# Surrogate-model predictions (not simulated directly)

When BiGe$_2$Sb$_2$ (space group R$\bar{3}$m) is calculated with ML-r2SCAN+rVV10, the shear modulus μ is 21.7 GPa. We ran ML-r²SCAN on HfRhSb (space group Pnma) and found that its shear modulus μ is 57 GPa. When CsInBr4Cl10 (space group Cmce) is calculated with ML-r2SCAN+rVV10, the shear modulus μ is 5.7 GPa. When Al$_3$In$_2$Y$_2$Zn (space group P3m1) is calculated with ML-r²SCAN, the shear modulus μ is 44.8 GPa.